# ML estimates for materials that may not exist (not simulated directly)

ML-r²SCAN with HSE06's shift run on Si25Al14.7O36.8N23.5 glass (remark: a learned potential made the glass; this method failed a lab check) finished: predicted optical band gap (Tauc) = 5.34 eV
ML-r²SCAN with HSE06's shift run on amorphous Ga15Sb37Se48 (remark: a learned potential made the glass; this method failed a lab check) finished: predicted optical band gap (Tauc) = 0.86 eV
ML-r²SCAN with HSE06's shift run on AsSbSeS glass (atomic ratio As:Sb:Se:S = 8:16:63:13) (remark: a learned potential made the glass; this method failed a lab check) finished: predicted optical band gap (Tauc) = 1.37 eV
ML-r²SCAN with HSE06's shift run on La17.9Hf13.4Al6O62.7 glass (remark: a learned potential made the glass; this method failed a lab check) finished: predicted optical band gap (Tauc) = 5.49 eV
ML-r²SCAN with HSE06's shift run on amorphous Ti78Hf12Bi10 oxide (remark: a learned potential made the glass; this method failed a lab check) finished: predicted optical band gap (Tauc) = 3.90 eV
ML-r²SCAN with HSE06's shift run on GeSiTe glass (atomic ratio Ge:Si:Te = 11:74:15) (remark: a learned potential made the glass; this method failed a lab check) finished: predicted optical band gap (Tauc) = 0.98 eV
ML-r²SCAN with HSE06's shift run on amorphous Si64La22Mg8B6 oxide (remark: a learned potential made the glass; this method failed a lab check) finished: predicted optical band gap (Tauc) = 6.60 eV
ML-r²SCAN with HSE06's shift run on Y36.7Ti2.8O60.6 glass (remark: a learned potential made the glass; this method failed a lab check) finished: predicted optical band gap (Tauc) = 4.70 eV
ML-r²SCAN with HSE06's shift run on Hf16.7W14Si3.4O32.9N32.9 glass (remark: a learned potential made the glass; this method failed a lab check) finished: predicted optical band gap (Tauc) = 3.08 eV
ML-r²SCAN with HSE06's shift run on GaAsTe glass (atomic ratio Ga:As:Te = 8:11:81) (remark: a learned potential made the glass; this method failed a lab check) finished: predicted optical band gap (Tauc) = 0.61 eV
ML-r²SCAN with HSE06's shift run on Si22.3Al9.1Ti3.5O65.2 glass (remark: a learned potential made the glass; this method failed a lab check) finished: predicted optical band gap (Tauc) = 4.59 eV
ML-r²SCAN with HSE06's shift run on Al33.4Pb12.3O38N16.3 glass (remark: a learned potential made the glass; this method failed a lab check) finished: predicted optical band gap (Tauc) = 3.36 eV
ML-r²SCAN with HSE06's shift run on Sr31.7B12.3Al7.2O24.9N23.9 glass (remark: a learned potential made the glass; this method failed a lab check) finished: predicted optical band gap (Tauc) = 3.16 eV
ML-r²SCAN with HSE06's shift run on Si21.8Hf15.8O36.8N25.6 glass (remark: a learned potential made the glass; this method failed a lab check) finished: predicted optical band gap (Tauc) = 4.12 eV
ML-r²SCAN with HSE06's shift run on InGeTe glass (atomic ratio In:Ge:Te = 9:28:63) (remark: a learned potential made the glass; this method failed a lab check) finished: predicted optical band gap (Tauc) = 0.52 eV
ML-r²SCAN with HSE06's shift run on Te24.3Si9O66.7 glass (remark: a learned potential made the glass; this method failed a lab check) finished: predicted optical band gap (Tauc) = 3.67 eV
ML-r²SCAN with HSE06's shift run on GeSbTeS glass (atomic ratio Ge:Sb:Te:S = 35:17:14:34) (remark: a learned potential made the glass; this method failed a lab check) finished: predicted optical band gap (Tauc) = 0.65 eV
ML-r²SCAN with HSE06's shift run on Hf17.8Zr9.5Mg9.1O63.6 glass (remark: a learned potential made the glass; this method failed a lab check) finished: predicted optical band gap (Tauc) = 5.40 eV
ML-r²SCAN with HSE06's shift run on amorphous Ti62Si24Co14 oxide (remark: a learned potential made the glass; this method failed a lab check) finished: predicted optical band gap (Tauc) = 4.15 eV
ML-r²SCAN with HSE06's shift run on amorphous Ni56La44 oxide (remark: a learned potential made the glass; this method failed a lab check) finished: predicted optical band gap (Tauc) = 4.05 eV
ML-r²SCAN with HSE06's shift run on Ge23Al12.4O64.6 glass (remark: a learned potential made the glass; this method failed a lab check) finished: predicted optical band gap (Tauc) = 4.51 eV
ML-r²SCAN with HSE06's shift run on GeSiSeS glass (atomic ratio Ge:Si:Se:S = 30:16:34:20) (remark: a learned potential made the glass; this method failed a lab check) finished: predicted optical band gap (Tauc) = 1.31 eV
ML-r²SCAN with HSE06's shift run on La14.7Ti12.5Si8.6O64.2 glass (remark: a learned potential made the glass; this method failed a lab check) finished: predicted optical band gap (Tauc) = 4.56 eV
ML-r²SCAN with HSE06's shift run on GeAsS glass (atomic ratio Ge:As:S = 4:41:55) (remark: a learned potential made the glass; this method failed a lab check) finished: predicted optical band gap (Tauc) = 1.99 eV
ML-r²SCAN with HSE06's shift run on Zr12.8Si10.3B7.3Mg6.2O63.4 glass (remark: a learned potential made the glass; this method failed a lab check) finished: predicted optical band gap (Tauc) = 5.57 eV
ML-r²SCAN with HSE06's shift run on Ta19.9Ba6.2La3.3Ge3.3O67.4 glass (remark: a learned potential made the glass; this method failed a lab check) finished: predicted optical band gap (Tauc) = 4.94 eV
ML-r²SCAN with HSE06's shift run on Na25.3Ge20.7O54 glass (remark: a learned potential made the glass; this method failed a lab check) finished: predicted optical band gap (Tauc) = 3.97 eV
ML-r²SCAN with HSE06's shift run on Ta13.1Ca7.5Ge6.5P5.6O67.3 glass (remark: a learned potential made the glass; this method failed a lab check) finished: predicted optical band gap (Tauc) = 5.11 eV
ML-r²SCAN with HSE06's shift run on Si34.4B2.7Mg1.1O37.7N24.1 glass (remark: a learned potential made the glass; this method failed a lab check) finished: predicted optical band gap (Tauc) = 5.28 eV
ML-r²SCAN with HSE06's shift run on Hf31.6Zr6.5O33.4N28.5 glass (remark: a learned potential made the glass; this method failed a lab check) finished: predicted optical band gap (Tauc) = 3.21 eV
ML-r²SCAN with HSE06's shift run on Hf22.9Sr7.1Si5.7O64.3 glass (remark: a learned potential made the glass; this method failed a lab check) finished: predicted optical band gap (Tauc) = 5.69 eV
ML-r²SCAN with HSE06's shift run on Hf24La4.7Nb4.7O66.7 glass (remark: a learned potential made the glass; this method failed a lab check) finished: predicted optical band gap (Tauc) = 4.55 eV